Estimated by a model fitted to DFT

formula; symmetry; system; functional; result
wurtzite AlN; -; single C atom replacing N next to one Fe atom in place of a host Al atom; estimated HSE06; defect-pair binding energy for C_N(+4) + Fe_Al(0) → C_N–Fe_Al(+4) 1.75 eV
hexagonal GaN; -; complex of Sr on the Ga sublattice and a single N vacancy at nearest-neighbour separation; surrogate HSE06; equilibrium binding energy at mid-gap 1.68 eV
diamond cubic Si; Fd-3m; Au occupying one Si site adjacent to interstitial Cu; estimated HSE06; E_B (neutral) 1.22 eV
anatase TiO2; -; S_O-F_i pair; ML-HSE06; Fermi-level-dependent binding energy at mid-gap 1.08 eV